Surrogate-model predictions

monoclinic HfO2, Cu interstitial in the first coordination shell of an extra Li atom between lattice sites
functional: estimated HSE06
binding energy in the neutral charge state: 1.39 eV

4H-SiC, Co in place of one Si atom next to a Be interstitial
functional: ML-HSE06
remark: shallow levels aren't counted
transition level for 0/-2 relative to the VBM: 3.09 eV

hexagonal La2O3, nearest-neighbour configuration of W substituting for La and the Ti_La substitutional defect
functional: estimated HSE06
remark: shallow levels aren't counted
energy of the -2/-3 transition above the valence band top: 4.79 eV

wurtzite GaN in P63mc, Ni at an interstitial site immediately neighbouring one Co atom in an interstitial position
functional: ML-predicted HSE06
binding energy (positive if they attract) (Co_i(+1) + Ni_i(0) → Co_i–Ni_i(+1)): 0.32 eV

α-quartz SiO2, Se substituting for O next to an extra, interstitial Li atom
functional: ML-HSE06
remark: shallow levels aren't counted
+1/-1 ionization level above the VBM: 6.2 eV

beta-Ga2O3 in C2/m, nearest-neighbour configuration of N on the O sublattice and Cd substituting for Ga
functional: surrogate HSE06
complex binding energy, Cd_Ga(+1) + N_O(+4) → Cd_Ga–N_O(+5): 0.95 eV

NiSi2 in Fm-3m, Li migration by the vacancy mechanism, fluorite-type, on Si's site, paired with a vacancy of Si
functional: ML-estimated r2SCAN
migration barrier: 1.73 eV

Hf0.5Zr0.5O2 in hafnia's polar orthorhombic form, with Hf and Zr in alternate (001) planes, nearest-neighbor pair of an In_Zr substitution and Ga substituting for Hf
functional: ML-HSE06
binding energy for E_F pinned at the host's own trapped hole's level: 0.68 eV

bulk 2H-MoS2, yttrium replacing a molybdenum atom next to a hydrogen atom at an interstitial site
functional: ML-estimated HSE06
binding energy of the pair in charge state -1: 1.26 eV

bixbyite Sc2O3, 1NN complex of Y on the Sc sublattice with a single Ge atom replacing Sc
functional: surrogate HSE06
remark: shallow levels aren't counted
-1/-3 charge-state transition energy above the VBM: 5.44 eV

zinc-blende GaAs in F-43m, nearest-neighbor pair of substitutional strontium on the gallium sublattice and lanthanum on the gallium site
functional: ML-estimated HSE06
pair binding energy (La_Ga(0) + Sr_Ga(+1) → La_Ga–Sr_Ga(+1)): 0.2 eV

YF3 in Pnma, migration of interstitial S, orthorhombic, charge +2
functional: ML-predicted r2SCAN
rate-limiting migration barrier: 1.22 eV